Learned estimates of DFT results for known or invented materials (not calculations)

* amorphous As46Ge3Se44Te7: ML-r2SCAN+rVV10 (remark: a learned potential made the glass) mass density ρm 4.56 g/cm³
* ScYLaCa8 (space group C2/m): ML-r2SCAN meta-GGA predicted energy gap 0.00 eV